Rough figures, taken from calculations and perturbed at random.

For a Tc3Ir/a-ZrO2 stack (remark: a learned potential made the glass), the work per unit area to separate the interface without relaxation expected from approximate r2SCAN is about 2.58 J/m^2.
Approximate HSE06+SOC | a-Co0.50Si0.50/Si interface model 2 with Sn_Si in plane 3 (site 3, 4 Si in the first shell) | change in electron Schottky barrier height | 0.01 eV
For the conduction band lineup (second layer measured from the first layer) for MgSTe (Te content 37.5%)/HgCdS (Hg content 18.75%) on a (001) InP substrate, the approximate HSE06+SOC value is about -1.71 eV.
Property: conduction band lineup (top layer measured from the bottom layer); system: a vertical MgAl2S4/HfNI heterostructure of monolayers; approximate r2SCAN+rVV10 with HSE06 band edges value: about 0.60 eV.
The approximate r2SCAN number for the work per unit area to separate the interface without relaxation of a largely disordered Mg3Nb/a-Al2O3 stack, interfacial oxygen 4.5 nm⁻² (remark: a learned potential made the glass) is 2.70 J/m^2.
Note that the approximate HSE06 dopant segregation energy (interface minus Ge bulk) for Te in place of Ge or Si at the interface of Ge on Si(110) (1.59×10¹⁴ per cm²) is about 0.06 eV.
Entry for Co hopping between interstitial positions in HfSiO4 (I4_1/amd, zircon-type, neutral charge state, unpaired electrons: 1): approximate r2SCAN migration barrier Em in the [0 0 1] direction = 0.38 eV.
Approximate r2SCAN GB segregation free energy for Ti with Pd in solid solution (600 K): about -0.35 eV.
Approximate HSE06+SOC predicts the valence band lineup (first layer measured from the second layer) for Al0.875Ga0.125As0.0625Sb0.9375/HgZnTe (Hg content 6.25%) on a (110) GaSb substrate to be 0.2 eV.
[approximate r2SCAN] The activation energy for diffusion for migration of the Ta_Ti–V_Ti pair in Ti (P6_3/mmc, hcp) is about 3.00 eV.
